# Properties predicted by machine learning for possibly hypothetical materials

crystal	space group	case	functional	specific surface energy [J m⁻²]
ZrTaN	P4/nmm	(001) surface	ML-DFT (PBEsol)	1.87
PbInO2	R-3m	(10-14) surface	ML-r2SCAN meta-GGA	0.57
(201) InScMgTe₃ surface	Cmcm	-	ML-r2SCAN+rVV10	0.37
(104) Sn₂Cu₂Th surface	I4/mmm	-	ML-DFT (PBEsol)	0.97
(010) Zr₃GeB surface	Cmcm	-	ML-r2SCAN meta-GGA	1.76
(112̄1) Ti₂PSe₂ surface	P6₃/mmc	-	ML-r2SCAN meta-GGA	0.70
(011̄) SnSrKRbBr₂Cl₄ surface	P1̄	-	ML-r2SCAN+rVV10	0.22
(100) Tl₂AuIrRh₂Ca₂ surface	P4₂/nnm	-	ML-r2SCAN+rVV10	1.22